# A fitted model's guesses for real and hypothetical materials

With ML-r²SCAN, we obtain for Ba1 Mg1 Ni2 (Fm-3m) a modulus of rigidity (G) of 16.0 GPa.
With ML-r²SCAN, we obtain for a neutral N vacancy defect in Cd4 N4 Ti1 (P2/c) (N-rich) a formation enthalpy of 0.67 eV.
With ML-r²SCAN, we obtain for Ta4NbRh5 (P4/mmm) an ωp of 6.90 eV.
With an ML model of the study of a defect (r²SCAN+rVV10, against HSE06's band edges), we obtain for Si at the Se position in Se2 Sr1 Zn1 (P-4m2) (remark: further charges may be stable) a defect formation energy at mid-gap under the most favorable growth conditions of 2.52 eV.
Calculations on Mg2TeSe (P41212) with ML-HSE06 yield a predicted band-gap energy of 3.19 eV.
With ML-r²SCAN, we obtain for largely disordered SrZr on amorphous ZrO2 (remark: a learned potential made the glass) an unrelaxed work of adhesion of 3.89 J/m2.
Calculations on a CuOs gate on a-SiO2 with ML-r²SCAN (remark: a learned potential made the glass) yield an unrelaxed work of adhesion of 0.56 J/m2.
Calculations on a neutral O vacancy defect in Ga3 O6 Sc1 (P-1) (O-rich) with ML-r²SCAN yield a formation enthalpy of 4.58 eV.
With ML-HSE06, we obtain for the (001) surface of Co2 F7 K3 (C2) (from the bulk band edges) an ionization potential (IP) of 5.58 eV.
With ML-r²SCAN+U, we obtain for a single Sr ↔ Cr site swap in Cr3 O9 Sr4 (C2) (charge: 0) a ΔE for site exchange of a nearby atom pair of 3.76 eV.
Calculations on amorphous 80.2WO3–19.8B2O3 (mol%) with ML-r²SCAN with HSE06's shift (remark: a learned potential made the glass; this method failed a lab check) yield a predicted Tauc-plot optical bandgap of 4.09 eV.
With ML-r²SCAN, we obtain for the (10-14) surface of C3 Y4 (R-3m) a vacuum work function of 2.79 eV.